crystal	theory	remark	result
As7Te75S18 glass (at.%)	ML-r2SCAN+rVV10	a learned potential made the glass	Young's modulus of elasticity 18.4 GPa
Rh(111) on YVO4(110) (zircon structure)	ML-r2SCAN+rVV10 with HSE06 band edges	-	Schottky barrier height for electrons 0.65 eV